This document contains no calculations or measurements, only machine-learned estimates of what each named method would give. Some random noise has been added.

In the case of the Ir (111)/Ru-terminated RuSi (111) stack with an amount of N equivalent to 0.57 ML between the layers (remark: not checked against measurements), the relaxed interfacial work of separation from surrogate r²SCAN is 2.2 J/m².
Evaluating the energy of segregation (dopant at the optimal interface site minus dopant in the semiconductor) for the Se-on-Si substitution at the interface of La on SiGe (001) (remark: an idealized interface) with surrogate r²SCAN gives -4.08 eV.
Method: surrogate r2SCAN+rVV10; property: relaxed adhesion energy (work per area to split the interface, minimized over which surface keeps the impurity); structure: Zn (0001) on LaScO3 (100) with H at 0.14 monolayer coverage between them (remark: this method failed a lab check: a work of adhesion's change between two substrates); value: about 0.9 J/m².
If you need the association energy (positive means attraction) for neutral pair from neutral constituents for the chromium–nickel complex (Cr_i–Ni_Ga) in monoclinic Ga2O3, surrogate HSE gives 3.37 eV.
For one Ni atom in an interstitial position placed at the YIr-on-Si (001) interface (remark: an idealized interface), the interface segregation energy (referenced to the dopant inside the semiconductor, negative if the best interface site attracts it) at the surrogate r²SCAN level of theory is -2.0 eV.
Evaluating the segregation energy (negative when the best interface site is more stable than a site inside the semiconductor) for the Au interstitial located at the Ge (001)/Ga2O3 boundary (remark: an idealized interface; a learned potential made the glass) with surrogate r²SCAN gives -2.2 eV.
For a complex of a substitutional silver dopant and a zinc interstitial defect in Si, the pair binding energy for neutral pair from neutral constituents (energy released on pairing) expected from surrogate HSE is 1.80 eV.
The surrogate HSE result for the total complex binding energy (summed formation energies of the neutral constituents minus that of the neutral cluster) of a complex of one vacancy and one Be and two Te on adjoining lattice sites in diamond-cubic Ge (Fd-3m) is 5.6 eV.
